Machine-learning estimates, not calculations

crystal	theory	remark	work of separation [J/m²]
cubic ZnSe(110) with a hexagonal Ti3SiC2(0001) overlayer	estimated r²SCAN+rVV10	this method failed a lab check: work of separation	2.71
interface between La(001) and Ta-terminated ε-Fe2N-structured Ta2N(0001)	estimated r²SCAN+rVV10	this method has passed no lab check, and failed one on pairs that react	2.96
orthorhombic BaCu2Se2(100) with a cubic Co2MnGa(111) overlayer	estimated r²SCAN+rVV10	this method failed a lab check: work of separation	2.68
rhombohedral AgScO2(0001) with a cubic NiSi2(111) overlayer	estimated r²SCAN+rVV10	this method failed a lab check: work of separation	1.99
P4/mmm TiAl(110) on Fm-3m Rb2S(110)	estimated r²SCAN+rVV10	this method failed a lab check: work of separation	0.68
monoclinic Ta6S(001) with a trigonal Ti6O(0001) overlayer	estimated r²SCAN+rVV10	-	4.4
I4/mcm Mo2B(101) on I4/mmm NbGa3(112)	estimated r²SCAN+rVV10	-	3.77
hexagonal LaZn5(0001) with a cubic Co2MnAl(100) overlayer	estimated r²SCAN+rVV10	-	3.4
tetragonal Nb5Te4(110) with an orthorhombic LaRh(010) overlayer	estimated r²SCAN+rVV10	-	1.19
I4/mmm ZrH2(101) on Cmcm SrSn(010)	estimated r²SCAN+rVV10	-	0.87
cubic C(111) with a cubic BaMoO3(111) overlayer	estimated r²SCAN+rVV10	this method failed a lab check: work of separation	3.72
P-6m2 WN(10-10) on Im-3m Cs(100)	estimated r²SCAN+rVV10	-	1.13
hexagonal Li3P(10-10) with a hexagonal Ru7B3(0001) overlayer	estimated r²SCAN+rVV10	this method failed a lab check: work of separation	2.64
TiAl(101) on HfSi2(111) (C49 structure)	estimated r²SCAN+rVV10	this method has passed no lab check, and failed one on pairs that react	3.2
orthorhombic NaAlF4(010) with a cubic Nb3Au(110) overlayer	estimated r²SCAN+rVV10	this method failed a lab check: work of separation	0.61
tetragonal CuInS2(110) with a cubic SrTl(110) overlayer	estimated r²SCAN+rVV10	this method failed a lab check: work of separation	1.58
Fm-3m ThN(100) on Pnnm CaBr2(100)	estimated r²SCAN+rVV10	this method failed a lab check: work of separation	0.46
tetragonal PaAs2(001) with an orthorhombic Ru5Si3(100) overlayer	estimated r²SCAN+rVV10	-	3.19
Pm-3m LaZn(110) on P63/mmc MgMoN2(0001)	estimated r²SCAN+rVV10	this method failed a lab check: work of separation	2.45
Be(0001) on CaTiO3(001) (orthorhombic perovskite structure)	estimated r²SCAN+rVV10	this method failed a lab check: a work of adhesion's change between two substrates	1.07
R-3 Pd20Te7(01-12) on P21/c Ba2TiO4(001)	estimated r²SCAN+rVV10	this method failed a lab check: work of separation	0.85
cubic HoRh(100) with a hexagonal Ti(10-10) overlayer	estimated r²SCAN+rVV10	-	4.67
monoclinic Pd5B2(100) with a hexagonal YSi2(10-11) overlayer	estimated r²SCAN+rVV10	-	2.92
hexagonal PbI2(0001) [4H polytype] with an orthorhombic LaRh(001) overlayer	estimated r²SCAN+rVV10	this method failed a lab check: work of separation	0.92
cubic CoGa(110) with a tetragonal Cr5B3(001) overlayer	estimated r²SCAN+rVV10	-	4.65
cubic K2PtCl6(111) with an orthorhombic SrIn2O4(100) overlayer	estimated r²SCAN+rVV10	-	0.76
orthorhombic ZrPtGe(100) with a hexagonal TaSi2(10-10) overlayer	estimated r²SCAN+rVV10	-	4
cubic TiPtGe(100) with an orthorhombic BiCuS2(001) overlayer	estimated r²SCAN+rVV10	-	1.84
rhombohedral NaHF2(01-12) with an orthorhombic Ni3B(010) overlayer	estimated r²SCAN+rVV10	this method failed a lab check: work of separation	0.62
tetragonal ZnP2(001) with a cubic BP(100) overlayer	estimated r²SCAN+rVV10	-	1.56
cubic TaN(100) with a cubic VN(100) overlayer	estimated r²SCAN+rVV10	-	1.91
rhombohedral CuCrO2(1-102) with a hexagonal MgMoN2(10-12) overlayer	estimated r²SCAN+rVV10	-	1.53